Surrogate-model predictions

We ran ML-HSE06 on a single C interstitial immediately neighbouring the Cu_Ga substitutional defect in alpha-GaN (remark: shallow levels aren't counted) and found that its transition level below conduction band (0/-1) is 0.85 eV.